Rough figures, taken from calculations and perturbed at random.

Based on approximate r²SCAN+rVV10 with HSE06 band edges, the conduction band offset of InOCl with respect to PdS2 for InOCl on PdS2 is estimated at about -0.29 eV.
At the approximate DFT (r2SCAN) level, the highest saddle-point energy for solute jumps for Nb migration by the vacancy mechanism in Ir (Fm-3m, fcc, on Ir's site, paired with a vacancy of Ir) is about 2.46 eV.
The conduction band offset of Ge with respect to GeO2 for the Ge(100) [Fd-3m]/GeO2(100) [P42/mnm] heterointerface, according to approximate r²SCAN+rVV10 with HSE06 band edges, is about 0.11 eV.
Approximate DFT (r2SCAN) lowest total energy found for defects 5.55 Å apart minus that of the nearest pair in the +1 charge state for a tin-on-germanium substitution adjacent to a phosphorus-on-germanium substitution (Sn_Ge–P_Ge) in zinc-blende SiGe (chemically ordered alloy) (remark: P_Ge–Sn_Ge(+1) can rearrange into a lower defect): about 0.0 eV.
In the approximate DFT (r2SCAN) description of migration of the nickel interstitial in wurtzite zinc(II) oxide (P63mc, No. 186, 2+ charge state, unpaired electrons: 2), the migration barrier in the (0 0 1) plane is about 1.3 eV.
If you need the GB segregation free energy for lead in tantalum at 700 K, approximate DFT (r2SCAN) gives about -0.6 eV.
Our approximate r²SCAN+rVV10 with HSE06 band edges estimate of the hole barrier height for Zn(0001) [P63/mmc] on a BaSrTi2O6(110) [I4mm] [perovskite (100)] substrate (remark: this method failed a lab check: a barrier's change between two metals on one substrate) is 2.2 eV.
We consider arsenic-vacancy-assisted migration of arsenic-site phosphorus in zinc-blende gallium(III) arsenide (F-43m, No. 216, 1+ charge state), for which the approximate DFT (r2SCAN) 3D migration barrier is 2.68 eV.
The approximate PBE0 functional places the transition level ε(6+/4+) measured from the VBM for C on O's site next to Mg on Zr's site in monoclinic ZrO2 (P21/c) (remark: the host may rearrange around C_O–Mg_Zr(+6); C_O–Mg_Zr(+6) may not be converged) at 1.57 eV.
In this work, the rigid work of separation for the a-ZrO2/crystalline Ti3HfN4 interface, with 2 interfacial O atoms per nm² (remark: a learned potential made the glass) at the approximate DFT (r2SCAN) level is 3.82 J/m².
The approximate r²SCAN+rVV10 with HSE06 band edges functional places the conduction band offset of In2Se3-oct with respect to PtSe2 for In2Se3-oct/PtSe2 bilayer at about -1.40 eV.
Note on oxygen at an interstitial site adjacent to a bismuth substitutional (O_i–Bi_Ge) in diamond-cubic germanium (Fd-3m, No. 227): pairing energy for Fermi level in the middle of the gap (positive if bound) with approximate hybrid DFT (HSE06) is about -0.3 eV.
The segregation energy from bulk Al0.5Ga0.5As obtained with approximate hybrid DFT (HSE06) for C replacing As at the interface between Al0.5Ga0.5As and the GaAs(001) substrate (1.56 x 10^14 cm^-2) is -0.08 eV.
For the transition level ε(2+/+) measured from the VBM of a boron-on-gallium substitution adjacent to antisite arsenic on the gallium sublattice (B_Ga–As_Ga) in zinc-blende gallium(III) arsenide, approximate DFT (r2SCAN) yields about 0.53 eV.
The diffusivity activation energy EA that approximate DFT (r2SCAN) assigns to iridium-vacancy-assisted migration of iridium-site tantalum in fcc iridium (Fm-3m, No. 225) is 4.10 eV.
For In in place of Ge or Si at the interface of Ge on Si(111) (1.95×10¹⁴ per cm²), the segregation energy relative to bulk silicon at the approximate hybrid DFT (HSE06) level of theory is -0.48 eV.
Modelling the BaMg2P2(0001) [P-3m1]/GdVO4(100) [I41/amd] interface with approximate r²SCAN+rVV10, one finds that the work of separation is about 0.92 J/m².
Evaluating the valence band offset of MgGeAs2 with respect to MoO3 for the MgGeAs2(001) [I-42d]/MoO3(100) [Pnma] heterointerface with approximate r²SCAN+rVV10 with HSE06 band edges gives about 2.42 eV.
